Estimated by a model fitted to DFT

| Crystal | Method | Remark | Work of separation W_sep [J/m2] |
|---|---|---|---|
| hexagonal Ti5Si3 (0001) on monoclinic TaTe2 (20-1) | surrogate r²SCAN+rVV10 | - | 1.94 |
| hexagonal Pd2Si (11-21) on hexagonal Pt2Ge (11-21) | surrogate r²SCAN+rVV10 | - | 3.28 |
| In (101)/Zr-terminated SrZrO3 (101) interface | surrogate r²SCAN+rVV10 | this method failed a lab check: a work of adhesion's change between two substrates | 0.72 |
| fcc Ni (110) on monoclinic Y2GeO5 (110) | surrogate r²SCAN+rVV10 | this method failed a lab check: work of separation | 1.94 |
| Heusler Co2MnSn (100) on rock-salt HoAs (100) | surrogate r²SCAN+rVV10 | - | 3.03 |
| cubic SrO (100) on tetragonal GeO2 (100) | surrogate r²SCAN+rVV10 | - | 0.61 |
| tetragonal V3B2 (110) on cubic YSe (100) | surrogate r²SCAN+rVV10 | - | 2.57 |
| Pm-3m ScPt(110) on P63/mmc Zr(10-10) | surrogate r²SCAN+rVV10 | - | 3.04 |